Estimated by a model fitted to DFT

rhombohedral YOF, interstitial vanadium diffusion, q=+2 by estimated HSE06 => migration barrier 2.09 eV
alpha-SnO [P4/nmm], complex of Nb occupying one Sn site and one Al atom in place of a host Sn atom at nearest-neighbour separation by ML-estimated HSE06 => E_B (neutral) 0.58 eV
alpha-quartz GeO2 [P3121], Al_Ge-Be_Ge complex by ML-estimated HSE06 => neutral binding energy 1.2 eV
4H-SiC, C at an interstitial site in the first coordination shell of Se occupying one Si site by ML-estimated HSE06 => energy lowering upon pairing, Se_Si(+2) + C_i(0) → Se_Si–C_i(+2) 0.28 eV
α-quartz SiO2, Sc_Si-V_O complex by surrogate HSE06 => Fermi-level-dependent binding energy at the conduction band's bottom 0.36 eV
β-Ga2O3, La substituting for Ga paired with Mo in place of one Ga atom by estimated HSE06 => defect-pair binding energy for La_Ga(0) + Mo_Ga(+3) → La_Ga–Mo_Ga(+3) 0.12 eV
wurtzite AlN [P63mc], Be on the Al sublattice and the Fe_Al substitutional defect side by side by ML-predicted HSE06 => binding energy of the complex formed via Be_Al(-1) + Fe_Al(0) → Be_Al–Fe_Al(-1) 0.11 eV
diamond cubic Si, Pd_Si-Zn_Si pair by ML-estimated HSE06 => binding energy (positive if they attract) (Pd_Si(0) + Zn_Si(-1) → Pd_Si–Zn_Si(-1)) 1.36 eV
Cu2O [Pn-3m], interstitial Ta diffusion, cuprite, charge +3 by surrogate r2SCAN => diffusion barrier 1.11 eV
molybdenite (molybdenum disulfide) [P63/mmc], complex formed by vanadium at an interstitial site and a Ti atom occupying a Mo lattice site by surrogate hybrid DFT (HSE06) (remark: shallow levels aren't counted) => transition level above valence band (+1/0) 0.07 eV
wurtzite BeO, substitutional Cd on the Be sublattice paired with Y on the Be site by surrogate HSE06 => binding energy of the neutral pair 0.86 eV
antiferrodistortive SrTiO3, complex of one C atom in an interstitial position and Ge occupying one Sr site at nearest-neighbour separation by surrogate HSE06 (remark: shallow levels aren't counted) => +2/+1 charge-state transition energy above the VBM 2.53 eV
h-BN, As on the B sublattice adjacent to the C_B substitutional defect by surrogate HSE06 (remark: shallow levels aren't counted) => transition level above valence band (+2/+1) 1.38 eV
wurtzite GaN, Li interstitial beside the Ga vacancy by estimated HSE06 (remark: shallow levels aren't counted) => +1/0 level, VBM-referenced 0.67 eV
rutile TiO2 [P42/mnm], strontium in place of one titanium atom paired with a lithium interstitial by surrogate HSE06 (remark: shallow levels aren't counted) => +1/-1 level, VBM-referenced 0.69 eV
zincite (ZnO), Zn interstitial immediately neighbouring a single O vacancy by surrogate HSE06 (remark: shallow levels aren't counted) => location of ε(+4/+2) above the valence band edge 0.42 eV